Estimates for ideal, clean interfaces

1. Ti₂GaN(0001) grown on BeO(101̄0): ML-r2SCAN+rVV10 (remark: this method failed a lab check: work of separation) work of interfacial separation 1.72 J/m2
2. Pd₃Sn(100) grown on Ru(0001): ML-r2SCAN+rVV10 work of interfacial separation 4.06 J/m2
3. Pm-3n Nb3Au(110) on R-3m KNdS2(10-14): ML-r2SCAN+rVV10 (remark: this method failed a lab check: work of separation) work of interfacial separation 1.59 J/m2
4. P21/c PrCuS2(001) on I222 Ag2BaSnS4(001): ML-r2SCAN+rVV10 work of interfacial separation 0.83 J/m2
5. R-3m RbSmS2(0001) on I4/mmm Ba2ZrO4(001): ML-r2SCAN+rVV10 work of interfacial separation 0.23 J/m2
6. Ti₅Si₃(101̄0) grown on cubic GeTe(110): ML-r2SCAN+rVV10 (remark: this method failed a lab check: work of separation) work of interfacial separation 2.7 J/m2
7. Rb₂SnCl₆(111) grown on tetragonal ZrO₂(101): ML-r2SCAN+rVV10 work of interfacial separation 0.44 J/m2
8. Sr₂Nb₂O₇(010) grown on CuGaS₂(110): ML-r2SCAN+rVV10 work of interfacial separation 0.33 J/m2
9. AlGaN₂(010) [wurtzite (10-10)] grown on La₂O₂S(011̄1): ML-r2SCAN+rVV10 work of interfacial separation 1.04 J/m2
10. I4/mcm Ta2Si(101) on P63/mmc Cd(10-10): ML-r2SCAN+rVV10 work of interfacial separation 2.3 J/m2
11. Au(111) on WO2(100) (tugarinovite structure): ML-r2SCAN+rVV10 (remark: this method has passed no lab check, and failed one on pairs that react) work of separation (WoS) 1.35 J/m2
12. Mo(111) grown on LaMg₃(100): ML-r2SCAN+rVV10 work of interfacial separation 2.93 J/m2
13. MoP₂(010) grown on NdBO₃(101): ML-r2SCAN+rVV10 (remark: this method failed a lab check: work of separation) work of interfacial separation 0.6 J/m2
14. TiAl(101) grown on AuZn(110): ML-r2SCAN+rVV10 work of interfacial separation 2.98 J/m2
15. NbAu₂(101̄0) grown on CoSi(111): ML-r2SCAN+rVV10 work of interfacial separation 4.44 J/m2
16. Pd(111) grown on RbN₃(100): ML-r2SCAN+rVV10 (remark: this method failed a lab check: work of separation) work of interfacial separation 0.76 J/m2
17. CoSi₂(110) grown on HfW₂(111): ML-r2SCAN+rVV10 work of interfacial separation 4.74 J/m2
18. I4/mmm Y2BiO2(101) on I41/amd Sn(110): ML-r2SCAN+rVV10 work of interfacial separation 1 J/m2
19. MgF₂(101) grown on Al₄CO₄(010): ML-r2SCAN+rVV10 work of interfacial separation 1.34 J/m2
20. Pt(110) grown on tetragonal BaTiO₃(100): ML-r2SCAN+rVV10 (remark: this method failed a lab check: work of separation) work of interfacial separation 1.82 J/m2
21. Fm-3m NaI(100) on Pnma YCuS2(100): ML-r2SCAN+rVV10 work of interfacial separation 0.29 J/m2
22. TiW(100) [bcc (100)] grown on V₃B₄(001): ML-r2SCAN+rVV10 work of interfacial separation 4.61 J/m2
23. Cu₃Au(100) grown on GeSe(100): ML-r2SCAN+rVV10 (remark: this method failed a lab check: work of separation) work of interfacial separation 1.43 J/m2
24. CuAu(101) coating on InTaO₄(1̄11): ML-r2SCAN+rVV10 (remark: this method failed a lab check: a work of adhesion's change between two substrates) work of separation (WoS) 0.96 J/m2
25. Ag₃Sn(001) grown on PbSe(100): ML-r2SCAN+rVV10 (remark: this method failed a lab check: work of separation) work of interfacial separation 0.73 J/m2
26. WC(101̄0) grown on BaAg₅(101̄0): ML-r2SCAN+rVV10 work of interfacial separation 2.22 J/m2
27. Ti(101̄0) grown on W₂B(101): ML-r2SCAN+rVV10 work of interfacial separation 5.56 J/m2
28. Zr₅Al₃C(0001) grown on YZn(111): ML-r2SCAN+rVV10 work of interfacial separation 3.37 J/m2
29. ZrGe(110) grown on YSe(100): ML-r2SCAN+rVV10 work of interfacial separation 1.33 J/m2
30. Fd-3m YPt2(100) on P4/nmm WO3(001): ML-r2SCAN+rVV10 (remark: this method failed a lab check: work of separation) work of interfacial separation 2.89 J/m2
31. Rh(111) grown on LaGa₂(0001): ML-r2SCAN+rVV10 work of interfacial separation 4.05 J/m2
32. P63/mmc NiAs(10-10) on Pnma LaYO3(001): ML-r2SCAN+rVV10 (remark: this method failed a lab check: work of separation) work of interfacial separation 1.06 J/m2